Crystal	Symmetry	Method	Formation energy [eV per atom]
Te4BiSb	No. 164	ML-r2SCAN+rVV10	-0.13
Sr(IO3)2 (strontium iodate)	No. 2	ML-r2SCAN+rVV10	-1.19
Ba3CaNdGa3O10	No. 107	ML-BEEF-vdW	-2.62
Li12MnO7	Pnma	ML-r2SCAN+U	-2.00